Rough figures, taken from calculations and perturbed at random

- monoclinic HfO2 [P21/c, no. 14], substitutional Mg on the Hf site complexed with substitutional Ca on the Hf site: approximate hybrid DFT (HSE06) (remark: the host may rearrange around Ca_Hf–Mg_Hf(0); the host may rearrange around Ca_Hf(0)) binding energy (positive if bound) for (Ca(Hf)-Mg(Hf))^{0} from Ca(Hf)^{0} + Mg(Hf)^{0} 0.44 eV
- InGaZnO4 [P2/m, no. 10], substitutional W on the In site complexed with substitutional Li on the Zn site, chemically ordered alloy: approximate hybrid DFT (HSE06) transition level ε(2+/+) measured from the VBM 2.79 eV